Machine-learning estimates (not simulated directly)

Task: estimate the ML-r2SCAN+U result for CoFeHf2O6 in No. 15.
Answer: TCW -41 K

Q: What does ML-r2SCAN+rVV10 give for a (01-1)-oriented surface of In9H14C4N3O2 in No. 2 (from the bulk band edges)?
A: The electron affinity is 3.12 eV.

Q: What does ML-r²SCAN give for Sr3Rh2Si4 in No. 12?
A: The crystal binding energy relative to isolated atoms is 4.59 eV atom⁻¹.

Q: What does ML-r2SCAN+rVV10 shifted to the HSE06 gap give for KGdMnTe3 in No. 63?
A: The photon energy hν at the 10 per micron onset of direct absorption is 2.61 eV.

Q: What does ML-r²SCAN give for TiOs6Ir in No. 123?
A: The longitudinal speed of sound is 5.61 km/s.

Q: What does ML-r²SCAN give for InSc(BO3)2 in No. 148?
A: The estimated derivative of the band gap with respect to ln V is -8.08 eV.

Q: What does ML-r2SCAN+U give for Ac3BO6 in No. 36?
A: The 66 component of the elastic stiffness tensor in Voigt notation is 31.2 GPa.

Task: estimate the ML-HSE06 result for P3BrO9 in No. 9.
Answer: magnetic moment 0.000 μB/atom